Np3LiRb2S8 (space group P1) by ML-r2SCAN+rVV10 => shear modulus 17 GPa
crystalline Ru3Ir gate electrode on amorphous HfO2 by ML-r2SCAN (remark: a learned potential made the glass; this method failed a lab check) => effective work function 4.7 eV
CaZn3CuF10 (space group I4/mcm) by ML-PBEsol+U (remark: without LO-TO splitting) => top optical phonon 525 cm⁻¹
MoCo2Ni (space group I4/mmm) by ML-r2SCAN => energy of formation 0.1 eV per atom